Properties predicted by machine learning for known or invented materials.

Formula, Symmetry, Functional, α_V/3 at room temperature (r2SCAN) [×10⁻⁶ K⁻¹]
Pt16Sc4Y9Zn29, P-6m2, "ML-r²SCAN, quasi-harmonic to first order", 13.0
Be3MgO18P3Tb3Ti, P-6c2, "ML-r²SCAN, quasi-harmonic to first order", 3.6
Ba6Mg2O16PtTi3, Cmce, "ML-r²SCAN, quasi-harmonic to first order", 11.2
MoNi4Rh6Sr3Zn5, P-6, "ML-r²SCAN, quasi-harmonic to first order", 11.5